Surrogate-model predictions

BaAl₂O₄(0001)/ZnSiO₃(100) junction by surrogate r2SCAN+rVV10 -> interfacial work of separation 2.01 J m-2
I41md TaP(103) on Pbcn W2C(111) by surrogate r2SCAN+rVV10 -> interfacial work of separation 3.32 J m-2
FePt(101)/BaPd(010) junction by surrogate r2SCAN+rVV10 -> interfacial work of separation 1.64 J m-2
MnPt(001)/Mg(101̄0) junction by surrogate r2SCAN+rVV10 -> interfacial work of separation 2.78 J m-2